Approximate values: calculated results with some random noise added.

The approximate r²SCAN+rVV10 with HSE06 band edges functional places the Ev(film) - Ev(substrate) for P63/mmc InSe(0001) on Pmc21 ScAlN2(010) [wurtzite (10-10)] at -0.75 eV.
Within approximate r²SCAN+rVV10 with HSE06 band edges, the ΦBn for hexagonal SrTa4O11(11-20) covered by hexagonal PtSb(10-10) (remark: this method failed a lab check: a barrier's change between two metals on one substrate) comes to about 2.17 eV.
The approximate r²SCAN activation barrier for 3D migration (upper bound) for Ag migration by the interstitial mechanism in SnO2 (P42/mnm, rutile, charge +2, unpaired electrons: 1) is 1.6 eV.
[approximate r²SCAN] The metastable double donor level (+2/+1) above Ev for a pair made of nitrogen substituting for oxygen and antisite silicon on the hafnium sublattice in hafnon (hafnium silicate) is about 1.05 eV.
Turning to Pm-3m ZrRh3(110) on Pm-3m LaAlO3(110) (remark: this method failed a lab check: a barrier's change between two metals on one substrate), the approximate r²SCAN+rVV10 with HSE06 band edges ΦBn amounts to 0.97 eV.
Applied to an interfacial Be_Ge or Be_Si defect in the Si0.5Ge0.5/Si(111) heterostructure (impurity sheet density 0.65×10¹⁴ cm⁻²) (remark: the alloy is an ordered stand-in), approximate r²SCAN gives the segregation energy from bulk Si0.5Ge0.5 as about 0.1 eV.
Modelling Sn on Hf's site next to a vacancy of Hf in monoclinic HfO2 (P21/c) (remark: the host may rearrange around Sn_Hf–v_Hf(0); Sn_Hf–v_Hf can rearrange into a lower defect; the host may rearrange around v_Hf(0)) with approximate HSE06, one finds that the complex binding energy (neutral pair from neutral constituents, positive means attraction) is about -0.6 eV.
This section concerns Sn in place of Ge or Si at the interface of Ge on Si0.25Ge0.75(001) (0.79×10¹⁴ per cm²) (remark: the alloy is an ordered stand-in), whose segregation energy from bulk Ge in approximate r²SCAN is about 0.01 eV.
For tetragonal Sm2O2Te(103) covered by fcc Au(111) (remark: this method failed a lab check: a barrier's change between two metals on one substrate; 4f levels left out), the ΦBp expected from approximate r²SCAN+rVV10 with HSE06 band edges is about 0.9 eV.
The value we adopt for the approximate r²SCAN acceptor ionization energy (0/−1) of a pair made of the fluorine interstitial and the fluorine interstitial in bixbyite indium(III) oxide (remark: F_i–F_i(0) can rearrange into a lower defect; F_i–F_i can rearrange into a lower defect) is -0.12 eV.
Our approximate r²SCAN estimate of the complex binding energy (O(i)^{0} + O(i)^{+1} → (O(i)–O(i))^{+1}, positive means attraction) for a pair made of an oxygen self-interstitial and an oxygen self-interstitial in α-aluminum oxide is about 0.66 eV.
